{"formula": "Zr3LuAs2", "sg": "Immm, No. 71", "xc": "ML-r²SCAN", "estimated VBM–CBM gap [eV]": 0.0}
{"formula": "Ba2MnF7", "sg": "I4cm", "xc": "ML-r²SCAN+U", "effective mass of electrons [m_0]": 15}
{"formula": "As2TeO4", "sg": "I4/m", "case": "As and Te on each other's sites, charge: 0", "xc": "ML-r²SCAN+rVV10", "energy required to interchange two atoms on nearby lattice sites [eV]": 1.5}
{"formula": "90.7SiO2-9.3Nb2O5 glass (mol%)", "xc": "ML-r²SCAN+rVV10", "remark": "a learned potential made the glass", "elastic modulus [GPa]": 61}
{"formula": "zinc(0001) deposited on Pd-terminated delafossite-type PdCoO2(0001)", "xc": "ML-r²SCAN+rVV10", "remark": "this method failed a lab check", "separation work [J/m^2]": 3.7}
{"formula": "zinc(0001) deposited on TiSi-terminated Mn5Si3-type pentatitanium trisilicide (0001)", "xc": "ML-r²SCAN+rVV10", "remark": "this method failed a lab check", "separation work [J/m^2]": 2.3}
{"formula": "Ba2Nb2Co8Ni3Au3", "sg": "P1", "xc": "ML-r²SCAN", "plasma frequency [eV]": 2.1}
{"formula": "Sr4SnO6", "sg": "R-3c, No. 167", "xc": "ML-HSE", "estimated VBM–CBM gap [eV]": 4.7}